Surrogate-model predictions

SiO<sub>2</sub> (101) [I-42d]/MgAl<sub>2</sub>Se<sub>4</sub> (0001) by ML-predicted r2SCAN+rVV10 -> interface separation energy 0.89 J/m^2
VN (100)/SrMg (100) by ML-predicted r2SCAN+rVV10 -> interface separation energy 1.53 J/m^2
Ti<sub>2</sub>N (110)/Ir (110) by ML-predicted r2SCAN+rVV10 -> interface separation energy 6.76 J/m^2
Tc (0001)/CuInSe<sub>2</sub> (101) by ML-predicted r2SCAN+rVV10 (remark: this method failed a lab check: work of separation) -> interface separation energy 2.13 J/m^2
HfTe<sub>3</sub> (001)/PbTe (100) by ML-predicted r2SCAN+rVV10 (remark: this method failed a lab check: work of separation) -> interface separation energy 0.37 J/m^2
Pn-3m Ag2O(110) on Cmc21 Ag2GeS3(100) by ML-predicted r2SCAN+rVV10 -> interface separation energy 1.04 J/m^2
P-3m1 TiS2(0001) on Fm-3m AgBr(100) by ML-predicted r2SCAN+rVV10 -> interface separation energy 0.46 J/m^2
Sr<sub>4</sub>P<sub>2</sub>O (001)/NaF (100) by ML-predicted r2SCAN+rVV10 -> interface separation energy 0.5 J/m^2
WC (10-10)/Ba<sub>2</sub>MgWO<sub>6</sub> (100) by ML-predicted r2SCAN+rVV10 (remark: this method failed a lab check: work of separation) -> interface separation energy 1.29 J/m^2
BaI<sub>2</sub> (001)/c-BN (111)B by ML-predicted r2SCAN+rVV10 -> interface separation energy 0.8 J/m^2
NiAl (110)/BaNbO<sub>3</sub> (100) by ML-predicted r2SCAN+rVV10 -> interface separation energy 1.86 J/m^2
Pt<sub>3</sub>Te<sub>4</sub> (0001)/FeNi<sub>3</sub> (100) by ML-predicted r2SCAN+rVV10 -> interface separation energy 2.13 J/m^2
Nb<sub>5</sub>N<sub>6</sub> (0001)/GeS (100) by ML-predicted r2SCAN+rVV10 (remark: this method failed a lab check: work of separation) -> interface separation energy 1.91 J/m^2
HfH<sub>2</sub> (112)/Co<sub>2</sub>MnSi (111) by ML-predicted r2SCAN+rVV10 -> interface separation energy 3.5 J/m^2
B (01-12)/NiTiO<sub>3</sub> (10-11) by ML-predicted r2SCAN+rVV10 -> interface separation energy 2.39 J/m^2
Cu (100)/Lu<sub>2</sub>Sn<sub>2</sub>O<sub>7</sub> (110) by ML-predicted r2SCAN+rVV10 (remark: this method failed a lab check: work of separation) -> interface separation energy 1.15 J/m^2
P-62m TaN(10-11) on I4/m Ti5Te4(110) by ML-predicted r2SCAN+rVV10 -> interface separation energy 1.45 J/m^2
Ir (111)/IrF<sub>3</sub> (10-14) by ML-predicted r2SCAN+rVV10 (remark: this method failed a lab check: work of separation) -> interface separation energy 2.72 J/m^2
Co<sub>2</sub>AlSi<sub>2</sub> (0001)/Ag<sub>3</sub>AsS<sub>4</sub> (010) by ML-predicted r2SCAN+rVV10 (remark: this method failed a lab check: work of separation) -> interface separation energy 1.61 J/m^2
P42/mnm IrO2(100) on I41/amd Sn(100) by ML-predicted r2SCAN+rVV10 -> interface separation energy 2.18 J/m^2
P21/m Ir4Si5(001) on P63/mmc PdTe(10-10) by ML-predicted r2SCAN+rVV10 -> interface separation energy 2.03 J/m^2
BaZnF<sub>4</sub> (010)/ZnSnAs<sub>2</sub> (110) by ML-predicted r2SCAN+rVV10 -> interface separation energy 0.57 J/m^2
P21/m Nb2Se3(10-1) on Fm-3m Co(110) by ML-predicted r2SCAN+rVV10 -> interface separation energy 1.75 J/m^2
SrIn<sub>2</sub>O<sub>4</sub> (100)/B<sub>4</sub>C (010) by ML-predicted r2SCAN+rVV10 -> interface separation energy 3.51 J/m^2